Estimates for ideal, clean interfaces

Within ML-estimated r2SCAN+rVV10, trigonal Ta₂C(10-10) deposited on body-centered cubic Na(110) is found to have a work of separation of 1.88 J/m².

Within ML-estimated r2SCAN+rVV10, hexagonal Zr(10-11) deposited on hexagonal PtSn(10-11) is found to have a work of separation of 3.78 J/m².

Within ML-estimated r2SCAN+rVV10, Fm-3m Mg2Ge(110) on P21/c Ag2SiS3(001) is found to have a work of separation of 0.8 J/m².

L12 ScRh₃(110) deposited on γ-Ca₂GeO₄(010) was studied in ML-estimated r2SCAN+rVV10 (remark: this method failed a lab check: work of separation), where its work of separation equals 1.62 J/m².

Pt(111) on WSi2(101) (molybdenum disilicide structure) was studied in ML-estimated r2SCAN+rVV10 (remark: this method has passed no lab check, and failed one on pairs that react), where its work of separation equals 4.47 J/m².

Within ML-estimated r2SCAN+rVV10, orthorhombic BaI₂(100) deposited on rhombohedral NaNO₃(10-11) is found to have a work of separation of 0.38 J/m².

Within ML-estimated r2SCAN+rVV10, cubic HfN(100) deposited on cubic NaF(100) (remark: this method failed a lab check: work of separation) is found to have a work of separation of 1.53 J/m².

Within ML-estimated r2SCAN+rVV10, hexagonal TiB₂(10-12) deposited on tetragonal GeO₂(100) (remark: this method failed a lab check: work of separation) is found to have a work of separation of 2.34 J/m².

Within ML-estimated r2SCAN+rVV10, α-Co₂Si(101) deposited on body-centered cubic Mo(110) is found to have a work of separation of 5.27 J/m².

Within ML-estimated r2SCAN+rVV10, cubic NiAl(110) deposited on hexagonal V₂AlC(0001) is found to have a work of separation of 4.45 J/m².

Within ML-estimated r2SCAN+rVV10, Im-3m W(110) on Fm-3m ScB12(110) is found to have a work of separation of 4.76 J/m².

hexagonal Ru(0001) deposited on tetragonal Nb₅Se₄(110) was studied in ML-estimated r2SCAN+rVV10, where its work of separation equals 2.61 J/m².

Within ML-estimated r2SCAN+rVV10, CsCl-type ErMg(100) deposited on cubic TiC(100) is found to have a work of separation of 2.56 J/m².

Within ML-estimated r2SCAN+rVV10, cubic V₃Ge(100) deposited on B2 SmRh(110) is found to have a work of separation of 3.17 J/m².

Within ML-estimated r2SCAN+rVV10, Cu(111) on top of calcite-type MgCO₃(10−14) (remark: this method failed a lab check: a work of adhesion's change between two substrates) is found to have a work of separation of 0.53 J/m².

Within ML-estimated r2SCAN+rVV10, tetragonal Rb₂HgO₂(101) deposited on orthorhombic K₂PtS₂(001) is found to have a work of separation of 0.61 J/m².

P63/m Nb3Te4(10-10) on Pnma PdSi(011) was studied in ML-estimated r2SCAN+rVV10, where its work of separation equals 1.51 J/m².

P42/n Nb3Si(100) on Pnma Ba3GeO(010) was studied in ML-estimated r2SCAN+rVV10 (remark: this method failed a lab check: work of separation), where its work of separation equals 1.54 J/m².

Within ML-estimated r2SCAN+rVV10, MgCu2-type ScNi₂(111) deposited on cubic CdF₂(111) (remark: this method failed a lab check: work of separation) is found to have a work of separation of 2.97 J/m².

tetragonal PbTiO₃(100) deposited on monoclinic BiS₂(10-1) was studied in ML-estimated r2SCAN+rVV10, where its work of separation equals 0.86 J/m².

Within ML-estimated r2SCAN+rVV10, P4/mmm NbIr(110) on I41/amd WB(112) is found to have a work of separation of 5.11 J/m².

Within ML-estimated r2SCAN+rVV10, wurtzite-stannite Cu₂HgSiS₄(010) deposited on monoclinic BiVO₄(110) is found to have a work of separation of 0.4 J/m².

Within ML-estimated r2SCAN+rVV10, P63/mmc Re(10-10) on Fm-3m CoSi2(110) is found to have a work of separation of 4.89 J/m².

Within ML-estimated r2SCAN+rVV10, P63/mmc MoS2(0001) on R-3m CsICl2(01-12) is found to have a work of separation of 0.21 J/m².

Within ML-estimated r2SCAN+rVV10, Pm-3m Ti3InN(100) on Pbca PdSe2(001) (remark: this method failed a lab check: work of separation) is found to have a work of separation of 2.65 J/m².

L12 ScRh₃(110) deposited on cubic KMgF₃(100) was studied in ML-estimated r2SCAN+rVV10 (remark: this method failed a lab check: work of separation), where its work of separation equals 0.95 J/m².

I-4 Cu2ZnSnSe4(001) on P4/nmm CaHCl(001) was studied in ML-estimated r2SCAN+rVV10, where its work of separation equals 0.23 J/m².

Within ML-estimated r2SCAN+rVV10, W(110) on NbSi2(11−21) (C40 structure) (remark: this method has passed no lab check, and failed one on pairs that react) is found to have a work of separation of 4.62 J/m².

Nb(110) on top of lithium metasilicate-type Li₂SiO₃(100) was studied in ML-estimated r2SCAN+rVV10 (remark: this method failed a lab check: a work of adhesion's change between two substrates), where its work of separation equals 0.74 J/m².

Within ML-estimated r2SCAN+rVV10, Zr(0001) on top of GeO₂(110) (rutile type) (remark: this method failed a lab check: a work of adhesion's change between two substrates) is found to have a work of separation of 3.15 J/m².

orthorhombic perovskite YScO₃(100) deposited on spinel MgSc₂S₄(110) was studied in ML-estimated r2SCAN+rVV10, where its work of separation equals 1.24 J/m².

face-centered cubic Al(111) deposited on cubic HfW₂(100) was studied in ML-estimated r2SCAN+rVV10, where its work of separation equals 4.74 J/m².